InGaAs (37.5% In)/InGaAs (18.75% In), coherently strained to (001)-oriented InP by ML-HSE06 + spin-orbit coupling (remark: this method failed a lab check) → conduction-band offset (In0.1875Ga0.8125As minus In0.375Ga0.625As) 0.08 eV
In0.9375Ga0.0625As0.875Sb0.125/GaAsSb (87.5% Sb), coherently strained to (001)-oriented GaSb by ML-HSE06 + spin-orbit coupling (remark: this method failed a lab check) → conduction-band offset (GaAs0.125Sb0.875 minus In0.9375Ga0.0625As0.875Sb0.125) 0.70 eV
Al0.1875Ga0.8125As0.375Sb0.625/In0.8125Ga0.1875As on GaSb(001) by ML-HSE06 + spin-orbit coupling (remark: this method failed a lab check) → conduction-band offset (In0.8125Ga0.1875As minus Al0.1875Ga0.8125As0.375Sb0.625) -0.67 eV
InAs0.5P0.5/Al0.9375Ga0.0625Sb on InAs(110) by ML-HSE06 + spin-orbit coupling (remark: this method failed a lab check) → conduction-band offset (Al0.9375Ga0.0625Sb minus InAs0.5P0.5) 1.17 eV
CdTe/AlSb, coherently strained to (001)-oriented Zn0.5625Mg0.4375Te by ML-HSE06 + spin-orbit coupling (remark: this method failed a lab check) → conduction-band offset (AlSb minus CdTe) 0.53 eV
GaAsSb (87.5% Sb)/InGaAs (12.5% In), coherently strained to (001)-oriented GaAs by ML-HSE06 + spin-orbit coupling (remark: this method failed a lab check) → conduction-band offset (In0.125Ga0.875As minus GaAs0.125Sb0.875) -0.32 eV
GeSn (9.375% Sn)/Zn0.9375Mg0.0625S0.1875Se0.8125, coherently strained to (110)-oriented Ge by ML-HSE06 + spin-orbit coupling (remark: this method failed a lab check) → conduction-band offset (Zn0.9375Mg0.0625S0.1875Se0.8125 minus Ge0.90625Sn0.09375) 0.19 eV
InAsSb (62.5% Sb)/GaSb, coherently strained to (001)-oriented GaSb by ML-HSE06 + spin-orbit coupling (remark: this method failed a lab check) → conduction-band offset (GaSb minus InAs0.375Sb0.625) 0.55 eV
In0.625Al0.25Ga0.125As/In0.125Al0.875As0.25Sb0.75, coherently strained to (001)-oriented GaSb by ML-HSE06 + spin-orbit coupling (remark: this method failed a lab check) → conduction-band offset (In0.125Al0.875As0.25Sb0.75 minus In0.625Al0.25Ga0.125As) 1.02 eV
InAlAs (62.5% In)/InAlAs (75% In), coherently strained to (001)-oriented InP by ML-HSE06 + spin-orbit coupling (remark: this method failed a lab check) → conduction-band offset (In0.75Al0.25As minus In0.625Al0.375As) -0.17 eV
GaAsSb (25% Sb)/SiGe (6.25% Ge), coherently strained to (001)-oriented InP by ML-HSE06 + spin-orbit coupling (remark: this method failed a lab check) → conduction-band offset (Si0.9375Ge0.0625 minus GaAs0.75Sb0.25) -0.42 eV
In0.125Al0.0625Ga0.8125Sb/AlAs0.0625Sb0.9375 on AlSb(001) by ML-HSE06 + spin-orbit coupling (remark: this method failed a lab check) → conduction-band offset (AlAs0.0625Sb0.9375 minus In0.125Al0.0625Ga0.8125Sb) 0.55 eV